According to ML-r²SCAN with HSE06's shift, amorphous Sc68Al32 oxide (remark: a learned potential made the glass; this method failed a lab check) has an estimated Tauc bandgap E_g of 5.60 eV.

According to ML-r2SCAN, amorphous Fe–Zn–B (70 at.% Fe, 3 at.% Zn and 27 at.% B) (remark: a learned potential made the glass) has an energy of formation from the elements of 0.00 eV/atom.

At the ML-r2SCAN level, CuAl3SnAs4Se (space group P3) (at 300 K) shows a phonon thermal conductivity of the isotopically pure crystal of 12.8 W/(m K).

According to ML-r2SCAN, amorphous Si80Mg12Al8 oxide (remark: a learned potential made the glass) has a total dielectric constant (electronic + ionic) of 4.62.

According to ML-r²SCAN+rVV10 with HSE06 band edges, P63/mmc InSe(0001) on P-6m2 InSe(0001) has a valence band offset (film relative to the substrate) of 0.00 eV.

At the ML-r2SCAN level, Ga3Ca3Ge3O14 (space group P321, #150) (remark: without LO-TO splitting) shows a highest optical phonon frequency at Γ of 818 cm-1.

At the ML-r2SCAN level, Be2LaN2 (space group P4/mbm, #127) shows a room-temperature resistivity of 29.3 μΩ cm.

According to ML-r²SCAN with HSE06 band edges, a film of FeB4 on c-BN(110) (remark: this method failed a lab check) has an electron barrier height of 2.84 eV.

According to ML-PBEsol, Pt3Mo (space group P63/mmc, #194) has a modulus of elasticity in shear of 100 GPa.

At the ML-r²SCAN with hybrid band edges level, an InAs channel with a Sc0.8Hf0.2O1.6 dielectric (remark: a learned potential made the glass; this method failed a lab check) shows a conduction band offset (Sc0.8Hf0.2O1.6 relative to InAs) of 3.37 eV.

At the ML-r2SCAN level, Co2Fe8Sr2Te2O7F12 (space group I4/mmm, #139) shows a hole effective mass m_h* of 15.0 m₀.

According to ML-r²SCAN+U and HSE06, MnSiO3 (manganese(II) metasilicate) (space group C2/c, #15) has an ε_∞ of 2.96.

According to ML-HSE06, a substitutional W impurity at the Ta site in TaGaSrO5 (space group C2/c, #15) (remark: further charges may be stable) has a (0/−) thermodynamic transition level above the valence band edge of 4.41 eV.

According to ML-r2SCAN, amorphous Y50B41O9 (remark: a learned potential made the glass; the modulus is about 15% above a fully relaxed glass's) has an elastic modulus of 74 GPa.

At the ML-r2SCAN level, Np2Tl2O7 (space group C2/m, #12) shows an effective mass of electrons of 3.7 m₀.

At the ML-HSE06 level, a H monovacancy in Y(NH3)(BH4)3 (yttrium borohydride monoammoniate) (space group Cmc21, #36) (remark: further charges may be stable) shows a (+/0) thermodynamic transition level above the valence band edge of 3.72 eV.

At the ML-r2SCAN level, MgNaRbP2O7 (space group Cmc21, #36) shows a compression modulus of 42.5 GPa.

According to ML-r²SCAN with HSE06's shift, amorphous Zn36P35O29 oxide (remark: a learned potential made the glass; this method failed a lab check) has an estimated Tauc bandgap E_g of 5.23 eV.

At the ML-r²SCAN+rVV10 level, Al4Te3S (space group P21/m, #11) (temperature: 300) shows an average LTC at 300 K excluding isotope scattering, from r2SCAN Boltzmann transport calculations of 8.7 W/(m K).

At the ML-r2SCAN level, Ti2Ta5 (space group C2/m) shows a compression modulus of 168 GPa.

According to ML-r²SCAN+rVV10 on a learned potential's paths, Sn vacancy diffusion in Sn4CaTe5 (space group P4/nmm, #129) (ion charge: 3, path: the easiest) has a migration energy ΔE_m of 1.14 eV.

At the ML-r2SCAN level, a Ru3IrHf2(10-11) slab (space group R-3m, #166) shows a workfunction of 3.63 eV.

According to ML-r²SCAN+rVV10 with HSE06 band edges, Fm-3m GeTe(100) on Cmc21 Ca3Ti2O7(100) has a valence band offset (GeTe relative to Ca3Ti2O7) of 3.39 eV.

According to ML-r²SCAN with hybrid band edges, amorphous Zr0.6La0.4O1.8 on SiGe3 (remark: a learned potential made the glass; this method failed a lab check) has a conduction band offset (Zr0.6La0.4O1.8 relative to SiGe3) of 2.25 eV.